Values estimated by a neural network (not simulated directly):

We ran ML-r2SCAN+rVV10 on Ni$_{23}$Hf$_8$N$_{39}$H$_{30}$ glass (1.649 g/cc) (remark: a learned potential made the glass) and found that its per-atom formation energy is -0.31 eV atom⁻¹. We ran ML-r2SCAN+rVV10 on amorphous Si47Co42Ba6Al5 oxide (remark: a learned potential made the glass) and found that its per-atom formation energy is -2.59 eV atom⁻¹. When amorphous Si75Ti25 oxynitride with 19% N is calculated with ML-r2SCAN+rVV10 (remark: a learned potential made the glass), the per-atom formation energy is -2.61 eV atom⁻¹. We ran ML-r2SCAN on non-crystalline Ni$_{86}$Zr$_{11}$W$_3$ (remark: a learned potential made the glass) and found that its per-atom formation energy is -0.07 eV atom⁻¹. When Ag$_{55}$Si$_7$Te$_{38}$ glass is calculated with ML-r2SCAN+rVV10 (remark: a learned potential made the glass), the per-atom formation energy is 0.01 eV atom⁻¹. When 54SiO$_2$·46WO$_3$ glass is calculated with ML-r2SCAN+rVV10 (remark: a learned potential made the glass), the per-atom formation energy is -2.53 eV atom⁻¹. We ran ML-r2SCAN+rVV10 on amorphous Si71B16Ti6Al7 oxide (remark: a learned potential made the glass) and found that its per-atom formation energy is -2.93 eV atom⁻¹. When Ge$_7$As$_{14}$Se$_{79}$ glass is calculated with ML-r2SCAN+rVV10 (remark: a learned potential made the glass), the per-atom formation energy is -0.02 eV atom⁻¹.